Estimated by a model fitted to DFT

Q: What does ML-estimated r2SCAN+rVV10 give for P6222 NbGe2(0001) on Fm-3m GeTe(111) (remark: this method failed a lab check: work of separation)?
A: The work per unit area to separate the interface into two free surfaces is 1.44 J m-2.

Task: estimate the ML-estimated r2SCAN+rVV10 result for Cu(110) on PbTi$_{3}$O$_{7}$(100) (remark: this method failed a lab check: work of separation).
Answer: work per unit area to separate the interface into two free surfaces 1.02 J m-2

Q: What does ML-estimated r2SCAN+rVV10 give for Pm-3m LaPb3(100) on Pm-3m PbTiO3(100) (remark: this method failed a lab check: work of separation)?
A: The work per unit area to separate the interface into two free surfaces is 1.4 J m-2.

Task: estimate the ML-estimated r2SCAN+rVV10 result for P6/mmm La10Si8O3(10-10) on P-3m1 ZrTe2(0001).
Answer: work per unit area to separate the interface into two free surfaces 1.18 J m-2